Machine-learning estimates, not calculations

## GeS2(001) (P21/c)/MgAl2Se4(0001) (R-3m)
ML-estimated r2SCAN+rVV10 results
work of separation: 0.21 J/m²

## I41/amd ScVO4(110) on R3c LiNbO3(11-20)
ML-estimated r2SCAN+rVV10 results
work of separation: 1.27 J/m²

## Ce(001) on an ilmenite-type ZnTiO3(10−14) substrate
ML-estimated r2SCAN+rVV10 results
remark: this method failed a lab check: a work of adhesion's change between two substrates
work of separation: 2.29 J/m²

## Immm Nb3B4(101) on Fd-3m Ge(111)
ML-estimated r2SCAN+rVV10 results
remark: this method failed a lab check: work of separation
work of separation: 2.92 J/m²

## Co2B(110) (I4/mcm)/SrSiO3(10-1) (C2/c)
ML-estimated r2SCAN+rVV10 results
remark: this method failed a lab check: work of separation
work of separation: 0.96 J/m²

## Fe(110) on a MnP-type PtSi(111) substrate
ML-estimated r2SCAN+rVV10 results
remark: this method has passed no lab check, and failed one on pairs that react
work of separation: 3.5 J/m²

## Pm-3m ScAl3(100) on Pm-3n Nb3Ge(100)
ML-estimated r2SCAN+rVV10 results
work of separation: 3.55 J/m²

## Mg(10-11) (P63/mmc)/Ti2GaC(0001) (P63/mmc)
ML-estimated r2SCAN+rVV10 results
work of separation: 2.67 J/m²

## Co2MnAl(100) (Fm-3m)/TlCl(110) (Pm-3m)
ML-estimated r2SCAN+rVV10 results
remark: this method failed a lab check: work of separation
work of separation: 1.03 J/m²

## W2C(101) (Pbcn)/HfGeO4(112) (I41/a)
ML-estimated r2SCAN+rVV10 results
remark: this method failed a lab check: work of separation
work of separation: 3.06 J/m²

## Fm-3m Ag(110) on Pbca PdSe2(001)
ML-estimated r2SCAN+rVV10 results
remark: this method failed a lab check: work of separation
work of separation: 1.07 J/m²

## Fe(100) (Im-3m)/NbO(100) (Pm-3m)
ML-estimated r2SCAN+rVV10 results
work of separation: 5.47 J/m²